Surrogate-model predictions

crystal  functional  remark  work of separation W_sep [J/m^2]
Fm-3m Pt(110) on I41md NbP(001)  estimated r2SCAN+rVV10  -  5.05
Fm-3m HoS(100)/P42/ncm AuBr(001) interface  estimated r2SCAN+rVV10  this method failed a lab check: work of separation  0.76
Pt3Sn(111) in contact with Li2SiO3(100)  estimated r2SCAN+rVV10  this method failed a lab check: a work of adhesion's change between two substrates  0.58
I-42d ZnGeP2(101)/F-43m AlP(110) interface  estimated r2SCAN+rVV10  -  1.11
P6/mmm YCo5(10-10)/P21/c La2SiO5(10-1) interface  estimated r2SCAN+rVV10  this method failed a lab check: work of separation  1.29
Pm-3m AuZn(111)/Fm-3m Au(111) interface  estimated r2SCAN+rVV10  -  2.16
P2/c YTaO4(11-1) on Fm-3m KCl(110)  estimated r2SCAN+rVV10  -  0.5
Fm-3m Au(111)/P-31m Li2ZrF6(20-21) interface  estimated r2SCAN+rVV10  this method failed a lab check: work of separation  0.21
P63/mmc Tc(0001)/Fm-3m Rh(111) interface  estimated r2SCAN+rVV10  -  6.01
I4/mcm CuAl2(110)/Fddd TiSi2(010) interface  estimated r2SCAN+rVV10  -  2.65
Pm-3m NdHg(100)/F-43m YNiSb(110) interface  estimated r2SCAN+rVV10  this method failed a lab check: work of separation  2.17
Fd-3m HfMo2(111)/Im-3m Mo(111) interface  estimated r2SCAN+rVV10  -  5.38